Estimated by a model fitted to DFT

Q: What does surrogate HSE06 give for Al at a site normally held by Zr next to a single Be atom replacing Hf in Hf0.5Zr0.5O2 in hafnia's polar orthorhombic form, with Hf and Zr in alternate (001) planes?
A: The reaction energy gain for Al_Zr(-1) + Be_Hf(-2) → Al_Zr–Be_Hf(-3) is 0.03 eV.

Task: estimate the ML-HSE06 result for Si substituting for Al next to a Sn atom occupying an Al site in α-Al2O3 (R-3c).
Answer: binding energy (positive if they attract) (Fermi level at mid-gap) -0.4 eV